{"formula": "monoclinic AuLaTe2", "sg": "#14", "xc": "ML-r2SCAN+rVV10 shifted to the HSE06 gap", "E_onset (direct absorption, α = 10/μm) [eV]": 1.86}
{"formula": "rhombohedral Gd3Be2ReO10", "sg": "#146", "xc": "ML-r2SCAN shifted to the HSE06 gap", "E_onset (direct absorption, α = 10/μm) [eV]": 3.88}
{"formula": "Se22H28F2O9", "sg": "C2", "xc": "ML-r2SCAN+rVV10 shifted to the HSE06 gap", "E_onset (direct absorption, α = 10/μm) [eV]": 3.05}
{"formula": "monoclinic Sr3Fe2(PO4)4", "sg": "#14", "xc": "ML-r2SCAN+U shifted to the HSE06 gap", "E_onset (direct absorption, α = 10/μm) [eV]": 4.35}
{"formula": "monoclinic NpSe2I2", "sg": "#12", "xc": "ML-r2SCAN+rVV10 shifted to the HSE06 gap", "E_onset (direct absorption, α = 10/μm) [eV]": 1.98}
{"formula": "monoclinic Ba2Ag3ThS6", "sg": "#12", "xc": "ML-r2SCAN shifted to the HSE06 gap", "E_onset (direct absorption, α = 10/μm) [eV]": 3.22}
{"formula": "AuAlS2", "sg": "P42/m", "xc": "ML-r2SCAN+rVV10 shifted to the HSE06 gap", "E_onset (direct absorption, α = 10/μm) [eV]": 4.34}
{"formula": "KTlMnBr4", "sg": "P21/m", "xc": "ML-r2SCAN+U+rVV10 shifted to the HSE06 gap", "E_onset (direct absorption, α = 10/μm) [eV]": 4.93}